Surrogate-model predictions

Q: What does surrogate DFT-HSE06 give for Oᵢ–Al_{Hf} in HfO₂ (hafnium oxide) [Pca2₁]?
A: The binding energy E_b for Al_{Hf}⁻¹ + Oᵢ⁻² -> (Al_{Hf}–Oᵢ)⁻³ (positive if bound) is 0.2 eV.

Q: What does ML-predicted DFT-HSE06 give for P_{Zr}–Ga_{Zr} in baddeleyite (ZrO₂)?
A: The binding energy E_b for Fermi energy at the conduction band edge (positive if bound) is 0 eV.